Estimates for ideal, clean interfaces

ML-r2SCAN+rVV10 predicts that cubic LaRu$_{2}$(110)/fluorite-type NiSi$_{2}$(110) has a work of separation of 3.6 J/m².
ML-r2SCAN+rVV10 gives orthorhombic Zn$_{2}$SnO$_{4}$(001) [spinel (100)]/tetragonal HgI$_{2}$(001) a work of separation of 0.4 J/m².
ML-r2SCAN+rVV10 predicts that hexagonal V$_{2}$AlC(0001)/orthorhombic Mg$_{2}$SiO$_{4}$(100) (remark: this method failed a lab check: work of separation) has a work of separation of 1.6 J/m².
ML-r2SCAN+rVV10 predicts that monoclinic Ni$_{3}$Sn$_{4}$(001)/rock-salt KF(100) (remark: this method failed a lab check: work of separation) has a work of separation of 0.3 J/m².
ML-r2SCAN+rVV10 predicts that P-421c Pd4Se(001) on P6422 TaSi2(10-11) has a work of separation of 4.4 J/m².
ML-r2SCAN+rVV10 predicts that bcc Li(110)/tetragonal Ba$_{3}$In$_{2}$O$_{6}$(001) (remark: this method failed a lab check: work of separation) has a work of separation of 1.1 J/m².
ML-r2SCAN+rVV10 gives hexagonal ScTe(10-13)/cubic CoAl(100) a work of separation of 4 J/m².
ML-r2SCAN+rVV10 gives cubic RhSi(110)/cubic MgSe$_{2}$(110) (remark: this method failed a lab check: work of separation) a work of separation of 1.4 J/m².
ML-r2SCAN+rVV10 gives Pm-3m TiRe(100) on P63mc CdS(11-20) (remark: this method failed a lab check: work of separation) a work of separation of 2.3 J/m².
ML-r2SCAN+rVV10 predicts that P63/mcm Zr5Si3(10-10) on P4/mbm V3B2(201) has a work of separation of 4.6 J/m².
ML-r2SCAN+rVV10 gives orthorhombic Pd$_{7}$Se$_{4}$(100)/fcc Rh(100) a work of separation of 3.1 J/m².
ML-r2SCAN+rVV10 predicts that Au(111) on YSi(111) (CrB structure) (remark: this method has passed no lab check, and failed one on pairs that react) has a work of separation of 2.2 J/m².
ML-r2SCAN+rVV10 predicts that monoclinic NbSb$_{2}$(10-1)/cubic MgS(100) (remark: this method failed a lab check: work of separation) has a work of separation of 0.3 J/m².
ML-r2SCAN+rVV10 gives the Cu$_{3}$Au(111)/rock salt-type NbC(110) interface (remark: this method has passed no lab check, and failed one on pairs that react) a work of separation of 3.3 J/m².
ML-r2SCAN+rVV10 predicts that cubic MgAu(111)/cubic GaAs(111)B (remark: this method failed a lab check: work of separation) has a work of separation of 1.6 J/m².
ML-r2SCAN+rVV10 gives α-V$_{3}$S(101)/hexagonal BeO(10-10) (remark: this method failed a lab check: work of separation) a work of separation of 1 J/m².
ML-r2SCAN+rVV10 gives cubic AcH$_{2}$(111)/hexagonal Mg(10-10) a work of separation of 1.1 J/m².
ML-r2SCAN+rVV10 gives MAX-phase Ti$_{2}$GaN(0001)/cubic AlP(110) (remark: this method failed a lab check: work of separation) a work of separation of 3.1 J/m².
ML-r2SCAN+rVV10 predicts that Pm-3m ZrRu(110) on P42/mnm TiO2(100) (remark: this method failed a lab check: work of separation) has a work of separation of 2 J/m².
ML-r2SCAN+rVV10 gives C2/m SrBi2O4(100) on Pnma BaCeO3(001) a work of separation of 0.5 J/m².
ML-r2SCAN+rVV10 gives F-43m GaP(100) on F-43m AlP(100) a work of separation of 2.4 J/m².
ML-r2SCAN+rVV10 predicts that cubic PbS(110)/orthorhombic Sc$_{2}$S$_{3}$(001) has a work of separation of 0.8 J/m².
ML-r2SCAN+rVV10 predicts that face-centered cubic Ag(110)/trigonal SrZn$_{2}$P$_{2}$(10-11) (remark: this method failed a lab check: work of separation) has a work of separation of 1 J/m².
ML-r2SCAN+rVV10 gives MAX-phase Ti$_{2}$GaN(10-10)/TiO$_{2}$(110) (P4$_{2}$/mnm) (remark: this method failed a lab check: work of separation) a work of separation of 1.8 J/m².